Surrogate-model predictions for known or invented materials:

With an ML model of a dielectric-dependent hybrid + SOC, we obtain for a PbHfO3/CaTiO3 heterostructure grown on BaSnO3(001) (remark: this method failed a lab check) a CBO (CaTiO3 relative to PbHfO3) of -0.54 eV.

With ML-r2SCAN+rVV10, we obtain for 1L-MoS2 supported on W(110) a Wad (unrelaxed) of 1.91 J/m2.

Calculations on ZrAg on top of CdSe(10-10) with ML-r2SCAN yield an interface energy per unit area of -0.62 J/m2.

Calculations on a-Ge3Sb26Se60Te11 with ML-r2SCAN+rVV10 (remark: a learned potential made the glass) yield a formation energy relative to the pure elements of -0.10 eV per atom.

Calculations on Bi1 O6 Pt1 Sc1 (P42nm, no. 102) with ML-r2SCAN yield a bulk modulus K of 184 GPa.

Calculations on a V_N center in Ga1 Mg1 N1 O1 (Pca21, no. 29) with ML-r2SCAN with HSE06 band edges (remark: further charges may be stable) yield a (+/0) level relative to the valence band maximum of 3.21 eV.

With ML-HSE06, we obtain for C12H14MnN4O14(3-10) (P-1, no. 2) (from the bulk band edges) an E_vac − E_VBM of 6.13 eV.

Calculations on a W_Ta center in alumotantite (AlTaO4) with ML-HSE06 (remark: further charges may be stable) yield a (0/-) level relative to the valence band maximum of 4.00 eV.

With ML-HSE06 + SOC, we obtain for an In0.5625Al0.1875Ga0.25As0.625P0.375/In0.3125Al0.6875As0.6875P0.3125 heterostructure grown on InP(001) (remark: this method failed a lab check) a CBO (In0.3125Al0.6875As0.6875P0.3125 relative to In0.5625Al0.1875Ga0.25As0.625P0.375) of 0.42 eV.

Calculations on a Ru(0001)/K-terminated KMgF3(001) (cubic perovskite type) stack with ML-r2SCAN+rVV10 with HSE06 band edges yield an electron injection barrier of 5.79 eV.

Calculations on largely disordered AlFe on amorphous HfO2 with 7 O/nm² between them with ML-r2SCAN (remark: a learned potential made the glass; this method failed a lab check) yield an effective work function of 3.84 eV.

Calculations on Al1 As1 Si1 (P3m1, no. 156) with ML-r2SCAN yield a shear modulus G of 50 GPa.

Calculations on 1L-WSSe (S side down) supported on TiTe2 with ML-r2SCAN+rVV10 with HSE06 band edges (remark: this method failed a lab check) yield an electron injection barrier of 0.96 eV.

With an ML model of a dielectric-dependent hybrid + SOC, we obtain for Ba0.5Sr0.5HfO3/Ba0.5Pb0.5SnO3 on BiIn0.75Lu0.25O3(001) (remark: this method failed a lab check) a VBO (Ba0.5Sr0.5HfO3 relative to Ba0.5Pb0.5SnO3) of -0.33 eV.

With ML-r2SCAN, we obtain for S2 Ta3 Ti1(001) (P4/nmm, no. 129) a surface energy per unit area of 0.18 J/m2.

With ML-r2SCAN, we obtain for a neutral V_Ir center in Ga2 Ir1 (Fm-3m, no. 225) (under iridium-rich conditions) a defect formation enthalpy ΔHf of 1.26 eV.

Calculations on a Zn0.9375Mg0.0625S0.1875Se0.8125/Al0.75In0.25As heterostructure grown on GaAs(001) with ML-HSE06 + SOC (remark: this method failed a lab check) yield a CBO (In0.25Al0.75As relative to Zn0.9375Mg0.0625S0.1875Se0.8125) of 0.15 eV.

Calculations on Cs1 Er1 I18 Nb4 Zr2 (P2, no. 3) with ML-r2SCAN+rVV10 yield an electron band mass of 5.8 m₀.

Calculations on Mo with Pd in solid solution (750 K) with ML-r2SCAN yield a segregation free energy at grain boundaries (ΔF_seg) of -1.14 eV.

Calculations on a Na(110)/KCl(110) (rock salt type) stack with ML-r2SCAN+rVV10 (remark: this method failed a lab check) yield a reversible work per unit area to separate the interface into two free surfaces of 0.22 J/m2.

Calculations on As2 Rh9 Sr1 (Cmmm, no. 65) with ML-r2SCAN yield a plasma energy of 3.73 eV.

Calculations on a-Ge30La6S39Se25 with ML-r2SCAN+rVV10 (remark: a learned potential made the glass) yield a modulus of elasticity of 20.6 GPa.

Calculations on a KSb0.75Ta0.25O3/PbTiO3 heterostructure grown on CaZr0.5Hf0.5O3(001) with an ML model of a dielectric-dependent hybrid + SOC (remark: this method failed a lab check) yield a VBO (KTa0.25Sb0.75O3 relative to PbTiO3) of -1.57 eV.

With ML-r2SCAN+rVV10, we obtain for a-Sn0.37Zn0.29Mg0.2Al0.14O1.44 (remark: a learned potential made the glass) a formation energy relative to the pure elements of -2.12 eV per atom.